Machine-learning estimates, not calculations

Within ML-estimated r2SCAN, Y migration by the vacancy mechanism in ZnO (space group P63mc) (wurtzite, on Zn's site, paired with a vacancy of Zn, charge -1) is found to have a long-range migration barrier of 1.42 eV.
Y on the Si site paired with a Si vacancy in CoSi2 (fluorite-type) was studied in ML-estimated r2SCAN, where its long-range migration barrier equals 2.46 eV.
Within ML-predicted HSE06, the Br_O–V_O complex in charge state +3 in SnO2 (rutile) is found to have a hopping barrier for long-range diffusion of 2.23 eV.
The interstitial Sb atom, q = +1 in bixbyite Sc2O3 was studied in ML-r2SCAN, where its migration barrier equals 1.34 eV.
Within surrogate r2SCAN, tantalum migration by the interstitial mechanism in SiC (space group F-43m) (3C, charge +2) is found to have a kinetic barrier to long-range diffusion of 1.84 eV.
Cr interstitial with charge +1 in HfO2 (polar orthorhombic) was studied in surrogate r2SCAN, where its migration enthalpy equals 2.34 eV.
Ge(i)^0 in rhombohedral LaAlO3 was studied in ML-predicted r2SCAN, where its energy barrier for diffusion (excluding formation) equals 0.98 eV.
Within surrogate HSE06, Nb atom at an interstitial site in charge state +2 in Al2O3 (space group C2/m) (θ-phase) is found to have a migration energy of 1.37 eV.